crystalline Cu3Pd–a-HfO2 interface by ML-r2SCAN (remark: a learned potential made the glass) → unrelaxed work of separation 1.0 J/m²